| compound | symmetry | system | method | remark | result |
|---|---|---|---|---|---|
| Co3 Mo2 Nb1 Ta1 | R-3m, no. 166 | - | ML-DFT-r2SCAN | - | plasma frequency ωp 2.60 eV |
| Ag4 Cd5 Pd1 Pt24 Th2 | Cmmm, no. 65 | - | ML-DFT-HSE06 | - | predicted band-gap energy 0.00 eV |
| Bi2 Ca2 Cl9 Ta1(1 -1 0) slab | P1, no. 1 | - | ML-r²SCAN+rVV10 | - | specific surface energy 0.21 J/m² |
| Pt9 Sb2 Zr1 | P4/mmm, no. 123 | - | ML-DFT-r2SCAN | - | E_form -0.44 eV per atom |
| Fr3 Np1 O6 Rb2 | C2/m, no. 12 | - | ML-DFT-r2SCAN | - | effective mass of a hole (m*h) 3.01 m_0 |
| amorphous La38Se62 (at.%) | - | - | ML-r²SCAN with HSE06's shift | a learned potential made the glass; this method failed a lab check | predicted Tauc gap energy ET 2.55 eV |
| amorphous Ta2O5–Li2O–SiO2–SrO (44.1 mol% Ta2O5, 13.4 mol% Li2O, 25.2 mol% SiO2, 17.3 mol% SrO) | - | - | ML-r²SCAN with HSE06's shift | a learned potential made the glass; this method failed a lab check | predicted Tauc gap energy ET 4.88 eV |
| cubic germanium telluride (100) covered by tetragonal PrSF(001) | - | - | ML-r²SCAN+rVV10 with HSE06 band edges | 4f levels left out | ΔEv (PrSF relative to GeTe) -2.48 eV |
| B10 Hg4 Sc3 V1 Zr3 | P-62m, no. 189 | - | ML-DFT-PBEsol | - | G-modulus 89 GPa |
| Ac1 Sb1 Sc14 Te14 | Cmcm, no. 63 | - | ML-r²SCAN+rVV10 | - | predicted band-gap energy 0.00 eV |
| Hf1 Sb1 | P6_3/mmc, no. 194 | interchange of one Sb atom and one Hf atom, charge: 0 | ML-DFT-r2SCAN | - | energy required to interchange two atoms on nearby lattice sites 4.87 eV |
| I4/mcm Pt3Ge(101) on Cmcm InPO4(011) | - | - | ML-r²SCAN+rVV10 with HSE06 band edges | this method failed a lab check | Schottky barrier Φn 1.84 eV |
| I-42d AgGaTe2(101) on P-62m SrP(10-10) | - | - | ML-r²SCAN+rVV10 with HSE06 band edges | - | ΔEv (AgGaTe2 relative to SrP) -0.33 eV |
| aluminum antimonide/CdSe0.5625Te0.4375 heterojunction, pseudomorphic on In0.2Ga0.8As(110) | - | - | ML-HSE06 + spin-orbit coupling | this method failed a lab check | ΔEc (CdSe0.5625Te0.4375 relative to AlSb) -0.51 eV |
| Ca6 F1 I1 N6 Pt2 | P-1, no. 2 | - | ML-DFT-r2SCAN | - | predicted band-gap energy 0.38 eV |
| Cs1 Pd2 Sb1 | Pmmn, no. 59 | - | ML-r²SCAN+rVV10 | - | G-modulus 13.2 GPa |
| indium(001)/MoSSe monolayer (Se side down) contact | - | - | ML-r²SCAN+rVV10 | - | work of adhesion W_adh for rigid separation 0.41 J/m² |
| HfC on ZnSe(001) | - | - | ML-DFT-r2SCAN | - | interface energy E_int 0.24 J/m² |
| amorphous Hf50Te30Si20 oxide | - | - | ML-r²SCAN+rVV10 | a learned potential made the glass | ΔEf -2.77 eV per atom |
| C17H12BrFN2O2(1 0 0) slab | P-1, no. 2 | - | ML-r²SCAN+rVV10 | - | specific surface energy 0.12 J/m² |
| Ga21 In2 Pt9 Sn8 Zn7 | I-4m2, no. 119 | - | ML-DFT-r2SCAN | - | predicted band-gap energy 0.00 eV |
| Ge1 Hg1 Li2 Se4(0 0 1) slab | I-42m, no. 121 | from the bulk band edges | ML-DFT-r2SCAN | - | E_vac − E_VBM 5.18 eV |
| amorphous Te70As30 | - | - | ML-r²SCAN with HSE06's shift | a learned potential made the glass; this method failed a lab check | predicted Tauc gap energy ET 0.64 eV |
| As2 Mo1 O7 | P2_1/c, no. 14 | - | ML-r²SCAN+U, with HSE06's ε∞ | - | static dielectric constant 7.6 |
| Ga1 O4 Zr1(1 0 -2) slab | P2_1/c, no. 14 | - | ML-DFT-r2SCAN | - | specific surface energy 0.90 J/m² |
| Sr2ScAl4 | Pc | (010) surface | ML-DFT-r2SCAN | - | vacuum work function 3.18 eV |
| beryllium carbide | Fm-3m, no. 225 | nitrogen dopant on a carbon site | ML-r²SCAN with HSE06 band edges | further charges may be stable | trap level Et − Ev (0/1-) 2.12 eV |
| amorphous SiO2–Al2O3–ZrO2 (61.7 mol% SiO2, 14.3 mol% Al2O3, 24 mol% ZrO2) | - | - | ML-DFT-r2SCAN | a learned potential made the glass | static dielectric constant 7.03 |
| amorphous SiO2/HfO2 with an oxide layer of 75% Te and 25% In | - | - | ML-DFT-r2SCAN | a learned potential made the glass; this method failed a lab check; the HfO2 is largely crystalline | threshold voltage shift -0.676 V |
| sodium tantalate/CaZr0.5Sn0.5O3 heterojunction, pseudomorphic on SrZrO3(001) | - | - | an ML model of a dielectric-dependent hybrid + spin-orbit coupling | this method failed a lab check | ΔEv (NaTaO3 relative to CaZr0.5Sn0.5O3) 0.67 eV |
| Ag1 Al3 As2 Se2 | P-4m2, no. 115 | magnesium dopant on an aluminum site | ML-DFT-HSE06 | further charges may be stable | trap level Et − Ev (0/1-) 0.15 eV |
| Au1 Pd5 Pt2 V6 Zn1 | P-62m, no. 189 | - | ML-DFT-r2SCAN | - | plasma frequency ωp 2.43 eV |